Values estimated by a neural network for possibly hypothetical materials.

ML-DFT-r2SCAN gives Mg₂Se₁₂Zr₅ [P1̄] a G-modulus of 21.3 GPa.
ML-r²SCAN+rVV10 gives Cl₆InTlZn [P312] a compression modulus of 23.5 GPa.
ML-DFT-HSE06 predicts that the (110) face of Fe₂Mg₃O₇ [Cmc2₁] (from the bulk band edges) has an IP of 6.95 eV.
ML-r²SCAN+rVV10 predicts that amorphous La74Ca26 oxide (remark: a learned potential made the glass) has a Young's modulus of 71 GPa.
ML-r²SCAN+rVV10 predicts that amorphous titanium tantalum silicon niobium oxide (Ta/(Ti+Ta+Si+Nb) = 0.3, Si/(Ti+Ta+Si+Nb) = 0.2, Nb/(Ti+Ta+Si+Nb) = 0.17) (remark: a learned potential made the glass) has an energy of formation of -3.05 eV/atom.
an ML model of the study of adsorption in HSE06 (starting from r²SCAN's structures) predicts that the (111) face of Co₂TaV [P4/mmm] has an E_ads(N) from HSE06 of -2.31 eV.
ML-r²SCAN+rVV10 predicts that a-Ge–As (61 at.% Ge and 39 at.% As) (remark: a learned potential made the glass) has an energy of formation of 0.10 eV/atom.
ML-r²SCAN, quasi-harmonic to first order predicts that HfTiCu2 [P4mm] has an αV/3 at 300 K (r2SCAN) of 10.0 ppm/°C.